Please note that all values here are machine-learned estimates of the indicated method's results, not actual calculations or measurements. Some random noise has been added.

The interface segregation energy for an extra Zn atom between lattice sites at an interface site in the RhIn/Si(001) stack (remark: an idealized interface), according to surrogate DFT (r2SCAN), is about -2.3 eV.
For the Ru_In-Si_In complex in InP, the binding energy (positive if they attract) (between neutral defects) expected from surrogate hybrid DFT (HSE06) is -0.1 eV.
The predicted binding energy of the complex for neutral defects (energy cost of separating the pair) for a pair made of aluminum at the germanium position and iron at the silicon position in zinc-blende Si₀.₅Ge₀.₅ (long-range-ordered alloy), using surrogate hybrid DFT (HSE06), is 0.1 eV.
The interface segregation energy (referenced to the dopant inside the semiconductor, negative if the best interface site attracts it) for the Be_Si substitutional defect at the interface of Si(110) with an overlayer of LaGa<sub>2</sub> (relaxed from COD 8101139) (remark: an idealized interface), according to surrogate DFT (r2SCAN), is -1.76 eV.
Entry for the B_Si substitutional defect in the interfacial region of Ti/SiGe(110) (remark: an idealized interface): surrogate DFT (r2SCAN) segregation energy = about -1.4 eV.
If you need the relaxed separation work (lower of the values for leaving the impurity on the film or on the substrate) for the TiN(001)/polar orthorhombic hafnia-structured ZrO<sub>2</sub>(210) junction incorporating 1.2e15 atoms/cm² of Cl (remark: this method failed a lab check: a work of adhesion's change between two substrates), surrogate r2SCAN+rVV10 gives about 0.70 J m-2.
Our surrogate hybrid DFT (HSE06) estimate of the pair binding energy (neutral defects, positive = bound) for V_Ga-Cr_Ga in GaP (gallium monophosphide) is 0.6 eV.
Method: surrogate hybrid DFT (HSE06); property: pair binding energy (neutral defects, energy released on pairing); structure: Cl on O's site next to Sb on O's site in Si2N2O (Cmc21); value: about 3.37 eV.
For the separation energy per unit area (after relaxation, impurity kept on the side that minimizes the energy) of the Au(001)/RuSi(110) junction incorporating 12.5 H atoms per square nanometre (remark: not checked against measurements), surrogate DFT (r2SCAN) yields 0.9 J m-2.
If surrogate DFT (r2SCAN) is used for the Au(111)/BaSO<sub>4</sub>(100) interface after the addition of Al at 0.60 monolayer coverage (remark: not checked against measurements), the resulting relaxed work of separation (cost per unit area of detaching the film, with the impurity on the more favourable face) is 0.5 J m-2.
The predicted relaxed adhesion energy (work per area to split the interface, minimized over which surface keeps the impurity) for Au(111) deposited over Zr at 0.86 monolayer coverage on O-terminated PtCoO<sub>2</sub>(0001) (remark: this method has passed no lab check, and failed one on pairs that react), using surrogate r2SCAN+rVV10, is 5.0 J m-2.
We report the surrogate DFT (r2SCAN) solute segregation energy (energy with the dopant at its preferred interface site less that with it in the semiconductor) for interstitial Au at the plane of contact between Nb<sub>6</sub>C<sub>5</sub> and Si(111) (remark: an idealized interface) as about -2.9 eV.
[surrogate hybrid DFT (HSE06)] The association energy (energy cost of separating the pair) for neutral pair from neutral constituents for interstitial Fe next to interstitial Fe in diamond-cubic Ge (Fd-3m) is 1.22 eV.
